Neural-network predictions for real and hypothetical materials (not calculations).

Crystal  Space group  Method  Remark  Result
CdTe (001) with a Ni5Ga3 overlayer  -  ML-r²SCAN with HSE06 band edges  this method failed a lab check  electron barrier 0.41 eV
AgAs10  P-1, triclinic  ML-r²SCAN+rVV10  -  estimated band gap 0.29 eV
a-Fe–Si–B (42 at.% Fe, 37 at.% Si and 21 at.% B)  -  ML-r2SCAN meta-GGA  a learned potential made the glass; the modulus is about 15% above a fully relaxed glass's  Young's modulus 191 GPa
(012) LiEuB3S6 surface  Pm, monoclinic  ML-r²SCAN+rVV10  -  surface energy 0.40 J/m²